scheelite-type CaWO4(001) with a Co(0001) overlayer was studied in ML-r2SCAN+rVV10 with HSE06 band edges, where its electron barrier equals 1.36 eV.

wurtzite-type GaN(11−20) with an Ir(001) overlayer was studied in ML-r2SCAN+rVV10 with HSE06 band edges, where its electron barrier equals 1.52 eV.